All values below are estimates from a machine-learned model of what the named method would give, not calculations or measurements. Some random noise has been added.

For the relaxed work of separation (cost per unit area of detaching the film, with the impurity on the more favourable face) of Mo(110)/Sc2O3(110) (bixbyite structure) with 2.9 atoms/nm² of S between film and substrate (remark: not checked against measurements), ML-predicted r2SCAN yields 0.4 J/m^2.
With exchange and correlation described by ML-predicted r2SCAN+rVV10, the work of separation for a layer of Ir(111) on a substrate of Pt-ended PtCoO2(0001) (delafossite structure) with O at a coverage of 0.86 ML sandwiched between them (remark: this method has passed no lab check, and failed one on pairs that react) is 3.3 J/m^2.
The E_bind (neutral pair from neutral constituents, energy cost of separating the pair) that ML-predicted HSE06 assigns to the complex formed by a selenium dopant on an oxygen site and the carbon interstitial in alpha-aluminium oxide (R-3c, No. 167) is about 0.91 eV.
In the ML-predicted r2SCAN description of a single S interstitial at an interface site in the Fe3Si/SiGe(110) stack (remark: an idealized interface), the segregation energy (energy change on moving the dopant from inside the semiconductor to its most stable interface site) is -3.0 eV.
For Au(001)/W2C(101) (ζ-Fe2N structure) with 5.9 atoms/nm² of N between film and substrate (remark: not checked against measurements), the relaxed work of separation expected from ML-predicted r2SCAN is about 0.8 J/m^2.
